Estimates, from a fitted model

# ML-estimated static dielectric constant; ML-estimated coefficient of thermal expansion [10⁻⁶/K]; ML-estimated band gap E_g [eV]; ML-estimated characteristic Debye temperature [kelvins]
AgTa<sub>0.36</sub>Nb<sub>0.64</sub>O<sub>3</sub>: 370 8.9 2.75 370
GeC: 10.1 3.4 2.58 741
DyZrTaO<sub>6</sub>: 25.4 7.0 4.44 460
Fe<sub>2</sub>As<sub>2</sub>PbO<sub>7</sub>: 13.2 11.2 2.18 319
Zn<sub>3</sub>SF<sub>12</sub>: 6.2 17.9 7.62 322
As<sub>0.1</sub>Se<sub>0.9</sub>: 12.0 27.4 1.85 153
Sr3MnNb2Se9: 22.5 13.5 1.10 210
Pr<sub>3</sub>Ga<sub>5</sub>O<sub>12</sub>: 13.6 8.0 4.29 500
Ho<sub>2</sub>O<sub>5.1</sub>Se<sub>0.9</sub>S [C2/c, #15]: 11.4 12.9 4.05 321
Zn<sub>2</sub>Y<sub>3</sub>Sb<sub>3</sub>O<sub>14</sub>: 15.5 8.8 4.26 495
NaRbMoO4: 6.1 28.8 4.54 273
Y<sub>3.5</sub>In<sub>0.5</sub>S<sub>6</sub>: 15.9 11.2 2.43 314
Cs<sub>2</sub>CoF<sub>4</sub>: 6.8 24.4 4.38 218
Cs<sub>3</sub>Rb<sub>2</sub>Br<sub>5</sub>: 5.9 43.7 6.86 136
PbHf0.44Mn0.56Se3: 50 13.1 0.74 176